Q: What does ML-r²SCAN with HSE06 band edges give for a Pt-for-Zn substitution (Pt_{Zn}) in ZnAl2S4 (Fd-3m) (in the growth that favours it most) (remark: further charges may be stable)?
A: The formation energy ΔEf with the Fermi level at the center of the bandgap is 1.23 eV.

Q: What does an ML model of the study of a defect (r²SCAN, against HSE06's band edges) give for an Al-for-Ge substitution (Al_{Ge}) in chalcopyrite MgGeAs2 (remark: further charges may be stable)?
A: The defect formation energy at mid-gap under the most favorable growth conditions is 0.21 eV.

Q: What does ML-r²SCAN+rVV10 with HSE06 band edges give for a Gd-for-La substitution (Gd_{La}) in LaPS4 (I4_1/acd) (in the growth that favours it most) (remark: further charges may be stable)?
A: The formation energy ΔEf with the Fermi level at the center of the bandgap is -0.12 eV.

Task: estimate the ML model of the study of a defect (r²SCAN+rVV10, against HSE06's band edges) result for Pd on Sb's site in Sb8Se9S3 (P-1) (remark: further charges may be stable).
Answer: defect formation energy at mid-gap under the most favorable growth conditions 0.73 eV